Estimated by a model fitted to DFT

Task: estimate the ML-HSE06 result for a V_W vacancy next to a chromium interstitial in 2H-WSe2 (space group P63/mmc) (remark: shallow levels aren't counted).
Answer: 0/-1 ionization level above the VBM 0.58 eV

Q: What does surrogate HSE06 give for a complex of titanium on the indium site and a C_i interstitial in bixbyite In2O3 (remark: shallow levels aren't counted)?
A: The +3/+1 level, VBM-referenced is 2.04 eV.

Q: What does ML-estimated HSE06 give for As substituting for Ga with an interstitial Mn atom as its nearest neighbour in β-Ga2O3 (remark: shallow levels aren't counted)?
A: The +3/+2 thermodynamic level (from VBM) is 2.16 eV.

Task: estimate the estimated HSE06 result for the Lu_Si-Mg_Si complex in α-quartz SiO2 (remark: shallow levels aren't counted).
Answer: ε(-1/-2) referenced to the valence band edge 4.38 eV

Q: What does ML-estimated HSE06 give for Hf substituting for Sc and substitutional Hf on the Sc site side by side in bixbyite Sc2O3 (remark: shallow levels aren't counted)?
A: The +2/0 level, VBM-referenced is 4.87 eV.

Q: What does ML-predicted HSE06 give for a nearest-neighbor pair of substitutional magnesium on the molybdenum sublattice and gallium replacing a molybdenum atom in bulk 2H-MoS2 (remark: shallow levels aren't counted)?
A: The energy of the -1/-2 transition above the valence band top is 0.54 eV.

Task: estimate the ML-estimated HSE06 result for the C-on-N substitution paired with Zn on the Si sublattice at nearest-neighbour distance in beta-Si3N4 (space group P63/m) (remark: shallow levels aren't counted).
Answer: ε(+1/0) − E_V 1 eV

Q: What does ML-HSE06 give for Fe at an interstitial site directly beside the Ag_Si substitutional defect in silicon (remark: shallow levels aren't counted)?
A: The transition level above valence band (0/-1) is 0.71 eV.